The numbers that follow are not calculations or measurements: all are machine-learned estimates of what the specified method would give. Some random noise has been added.

If ML-HSE06 is used for the dopant-decorated vacancy Mg4V in diamond-cubic Ge after capturing one hydrogen atom in an interstitial position (remark: all defects neutral), the resulting binding energy of the added interstitial is 3.03 eV.
Going by ML-HSE06, the E_bind (neutral defects, positive means attraction) for vanadium at the Cd position next to an interstitial Nb atom in zinc blende CdTe should be 2.40 eV.
This section concerns germanium occupying one Si site in the interfacial region of RhSb/Si(100) (remark: an idealized interface), whose best-site segregation energy (interface minus semiconductor interior) in ML-r2SCAN is -0.13 eV.
Applied to interstitial nitrogen in the interfacial region of NiGa/Si(111) (remark: an idealized interface), ML-r2SCAN gives the best-site segregation energy as -1.93 eV.
As for the tantalum–silicon complex (TaIn–SiIn) in cubic indium sesquioxide, the pair binding energy (energy cost of separating the pair) for neutral pair from neutral constituents with ML-HSE06 comes out at -0.8 eV.
According to ML-r2SCAN, the work of separation (relaxed separated slabs minus the joined interface, per unit area, with the impurity on its preferred side) for the CuPd(110)/RuO$_2$(100) interface with a sheet density of 1.1e15 hydrogen atoms per cm² (remark: not checked against measurements) equals about 1.2 J m-2.
In the ML-r2SCAN+rVV10 description of MoN(0001) covered first with 7.0 atoms of manganese per square nanometre and then with Sn(100) (remark: this method has passed no lab check, and failed one on pairs that react), the relaxed work of separation (impurity left on the energetically preferred surface) is 2.37 J m-2.
ML-HSE06 predicts the complex binding energy for neutral pair from neutral constituents (energy released on pairing) for an As atom occupying a S lattice site next to a Ge atom occupying a Zn lattice site (As_S–Ge_Zn) in cubic ZnS to be 4.2 eV.
Evaluating the relaxed separation work for the interface between Ag(001) and Sr-terminated SrHfO$_3$(010) containing 6.0 boron atoms per square nanometre (remark: not checked against measurements) with ML-r2SCAN gives 1.5 J m-2.
For the Mo(110)-on-β-gallia-type Ga$_2$O$_3$(100) interface carrying a sheet density of 7.1e14 nitrogen atoms per cm² (remark: not checked against measurements), ML-r2SCAN gives the work of separation (relaxed separated slabs minus the joined interface, per unit area, with the impurity on its preferred side) as 0.20 J m-2.
For an indium vacancy paired with boron substituting for gallium in CuAu-type In₀.₅Ga₀.₅As (ordered alloy), ML-HSE06 gives the binding energy (positive = bound) for neutral pair from neutral constituents as 0.3 eV.
For Be(0001)/YB$_2$(10$\bar{1}$1) with hydrogen at a coverage of 0.33 ML between film and substrate (remark: not checked against measurements), the relaxed interfacial work of separation at the ML-r2SCAN level of theory is about 0.7 J m-2.
Method: ML-HSE06; property: neutral-pair binding energy (positive when the pair is more stable than its separate neutral parts); structure: an adsorbed silver atom next to a single nitrogen atom replacing Mo in single-layer MoTe$_2$; value: 2.8 eV.
For a substitutional aluminum atom at the boundary between SiGe$_3$(001) and a film of a-Tm$_{0.7}$Al$_{0.3}$O$_{0.91}$N$_{0.39}$ (remark: an idealized interface; a learned potential made the glass), the ML-r2SCAN segregation energy (energy change on moving the dopant from inside the semiconductor to its most stable interface site) is about -0.1 eV.
